Surrogate-model predictions

With ML-r2SCAN+rVV10, we obtain for monoclinic SnGa$_3$Y$_2$Te$_6$ (C2/m) a maximum plasma energy ħω_p of 2.34 eV.